Surrogate-model predictions

- Cr5B3 (001) [I4/mcm] on a SrPd2 (100) [Fd-3m] substrate: surrogate r²SCAN+rVV10 work of separation 3.35 J/m²
- Pd4S (110) [P-421c] on a ZrH2 (101) [I4/mmm] substrate: surrogate r²SCAN+rVV10 work of separation 3.24 J/m²